Surrogate-model predictions

{"formula": "Mg (0001) (P6_3/mmc) on a RbDyO2 (10-14) (R-3m) substrate", "xc": "ML-estimated r2SCAN+rVV10", "remark": "this method failed a lab check: work of separation", "work of separation [J m-2]": 0.67}
{"formula": "P4/mmm MnPt(110) on I4/mmm Gd2BiO2(103)", "xc": "ML-estimated r2SCAN+rVV10", "work of separation [J m-2]": 2.05}
{"formula": "ErMg (110) (Pm-3m) on a Pt (110) (Fm-3m) substrate", "xc": "ML-estimated r2SCAN+rVV10", "work of separation [J m-2]": 5.1}
{"formula": "ScNi2 (100) (Fd-3m) on a Nd2O2S (0001) (P-3m1) substrate", "xc": "ML-estimated r2SCAN+rVV10", "remark": "this method failed a lab check: work of separation", "work of separation [J m-2]": 1.81}
{"formula": "P4/mbm Mo3B2(100) on I41/amd Mo2N(001)", "xc": "ML-estimated r2SCAN+rVV10", "work of separation [J m-2]": 5.07}
{"formula": "Al (111) on a bismite-type Bi2O3 (−101) substrate", "xc": "ML-estimated r2SCAN+rVV10", "remark": "this method failed a lab check: a work of adhesion's change between two substrates", "work of separation [J m-2]": 1.15}
{"formula": "P6/mmm LaGa2(0001) on I4/m Nb5Te4(110)", "xc": "ML-estimated r2SCAN+rVV10", "work of separation [J m-2]": 1.51}
{"formula": "Na3P (0001) (P6_3/mmc) on a WS2 (0001) (P6_3/mmc) substrate", "xc": "ML-estimated r2SCAN+rVV10", "work of separation [J m-2]": 0.49}
{"formula": "TiW (100) (Fd-3m) [bcc (100)] on a PtS2 (0001) (P-3m1) substrate", "xc": "ML-estimated r2SCAN+rVV10", "remark": "this method failed a lab check: work of separation", "work of separation [J m-2]": 3.74}
{"formula": "P4/mmm FePd(001) on Cmcm Pd3Te2(010)", "xc": "ML-estimated r2SCAN+rVV10", "work of separation [J m-2]": 3.13}
{"formula": "KNdTe2 (10-14) (R-3m) on a SiO2 (101) (I-42d) substrate", "xc": "ML-estimated r2SCAN+rVV10", "work of separation [J m-2]": 1.58}
{"formula": "V3Si (100) (Pm-3n) on a CdSe (11-20) (P6_3mc) substrate", "xc": "ML-estimated r2SCAN+rVV10", "remark": "this method failed a lab check: work of separation", "work of separation [J m-2]": 1.93}
{"formula": "RuAl(110) on WB(110) (α-MoB structure)", "xc": "ML-estimated r2SCAN+rVV10", "remark": "this method has passed no lab check, and failed one on pairs that react", "work of separation [J m-2]": 4.05}
{"formula": "ZrIr3 (110) (Pm-3m) on a TiGa3 (001) (I4/mmm) substrate", "xc": "ML-estimated r2SCAN+rVV10", "work of separation [J m-2]": 4.97}
{"formula": "Ni3P (110) (I-4) on a PrMg2 (110) (Fd-3m) substrate", "xc": "ML-estimated r2SCAN+rVV10", "work of separation [J m-2]": 2.79}
{"formula": "Pnma Ni3B(010) on Pm-3m ScAl3(111)", "xc": "ML-estimated r2SCAN+rVV10", "work of separation [J m-2]": 4.6}